Estimated by a model fitted to DFT

## monoclinic hafnium dioxide, Cd–Ta complex (Cd_Hf–Ta_Hf)
ML-predicted DFT-HSE06 results
binding energy (positive if they attract) (Cd_Hf(0) + Ta_Hf(+1) → Cd_Hf–Ta_Hf(+1)): 0.19 eV